- amorphous As-Ge-Se (32 at.% Ge and 20 at.% Se, balance As): ML-r2SCAN with HSE06's shift (remark: a learned potential made the glass; this method failed a lab check) predicted E<sub>Tauc</sub> 0.7 eV
- amorphous Sb48Ge15Zr37: ML-r2SCAN with HSE06's shift (remark: a learned potential made the glass; this method failed a lab check) predicted E<sub>Tauc</sub> 1.7 eV
- amorphous Ge18Te61S21: ML-r2SCAN with HSE06's shift (remark: a learned potential made the glass; this method failed a lab check) predicted E<sub>Tauc</sub> 0.7 eV
- amorphous SiAlON (23.2 at.% Si, 16.8 at.% Al, 37.2 at.% O and 22.8 at.% N): ML-r2SCAN with HSE06's shift (remark: a learned potential made the glass; this method failed a lab check) predicted E<sub>Tauc</sub> 5.3 eV
- amorphous gallium silicon tungsten oxide (Si/(Ga+Si+W) = 0.25, W/(Ga+Si+W) = 0.21): ML-r2SCAN with HSE06's shift (remark: a learned potential made the glass; this method failed a lab check) predicted E<sub>Tauc</sub> 4.5 eV
- amorphous Te-Sb (31 at.% Sb, balance Te): ML-r2SCAN with HSE06's shift (remark: a learned potential made the glass; this method failed a lab check) predicted E<sub>Tauc</sub> 0.6 eV
- amorphous Sb43Ge5Ag50Se2: ML-r2SCAN with HSE06's shift (remark: a learned potential made the glass; this method failed a lab check) predicted E<sub>Tauc</sub> 0.7 eV
- amorphous WAlON (29.95 at.% W, 0.93 at.% Al, 24.88 at.% O and 44.24 at.% N): ML-r2SCAN with HSE06's shift (remark: a learned potential made the glass; this method failed a lab check) predicted E<sub>Tauc</sub> 2.8 eV
- amorphous silicon titanium barium boron oxide (Ti/(Si+Ti+Ba+B) = 0.11, Ba/(Si+Ti+Ba+B) = 0.1, B/(Si+Ti+Ba+B) = 0.04): ML-r2SCAN with HSE06's shift (remark: a learned potential made the glass; this method failed a lab check) predicted E<sub>Tauc</sub> 4.8 eV
- amorphous Si-Ge-Ti-O (cation ratio Si:Ge:Ti = 49:26:25): ML-r2SCAN with HSE06's shift (remark: a learned potential made the glass; this method failed a lab check) predicted E<sub>Tauc</sub> 4.9 eV
- amorphous Si21Se39Te40: ML-r2SCAN with HSE06's shift (remark: a learned potential made the glass; this method failed a lab check) predicted E<sub>Tauc</sub> 1.1 eV
- amorphous Mg89Hf11 oxide: ML-r2SCAN with HSE06's shift (remark: a learned potential made the glass; this method failed a lab check) predicted E<sub>Tauc</sub> 4.7 eV